Estimates, from a fitted model

For each compound: ML-estimated band gap [electron volts]; ML-estimated T_m [K]; ML-estimated total thermal conductivity [W/(m K)]; ML-estimated high-frequency dielectric constant; ML-estimated enthalpy of formation from the elements [eV/atom]
AgHMn2O7Se2 is 3.38 950 1.1 3.66 -1.25
NiFSe is 1.62 1100 5.3 5.8 -1.17
KSmSiSe4 is 2.60 1200 1.0 5.4 -1.43
GaGe2ScTe5 is 0.54 960 0.8 16.0 -0.57
AgGeNdTe4 is 0.63 1100 0.59 11.6 -0.68
Nb0.92S0.08O2 is 1.91 1800 2.1 6.9 -2.75
Ti1.2Te1.8Sb1.29 is 0.09 1300 1.5 24.3 -0.60
Gd2MnO6V is 1.15 1900 2.4 5.5 -3.11
Ag2CrS4 is 0.94 860 1.0 7.9 -0.35
Cu3HfS4Ti is 0.76 1400 1.1 10.6 -1.03
Bi9Cs4Cu3Se17 is 0.45 1000 0.44 12.3 -0.55
Fe2Pt3S8 is 0.72 1200 9 14.8 -0.44
H6MnO4 is 4.44 590 2.5 2.56 -1.26
Cs3In0.49Au1.51Br9 is 1.74 690 0.39 5.1 -1.16
Cd0.76Mn0.24S is 2.69 1500 4.4 5.2 -0.82
Pm-3m Sr0.6Ba2.4SbN0.92O0.06 is 1.10 1400 0.9 8.6 -1.06
AlCsO12Si5 is 7.66 1600 2.6 2.34 -3.14
Mo0.96Zr0.04Se2 is 1.45 1500 23 13.5 -0.81
I6Rb4Sn is 2.91 750 0.37 3.45 -1.35
GaOsS is 1.20 1600 9 12.0 -0.49
BaK6S4 is 2.89 1300 1.8 3.31 -1.51
MgNa2Te2 is 2.94 1100 1.3 4.64 -1.08
SrY2S4 is 3.04 1900 2.2 5.4 -2.44
Al0.9Ga0.1As0.94Sb0.06 is 1.99 1600 15 8.5 -0.55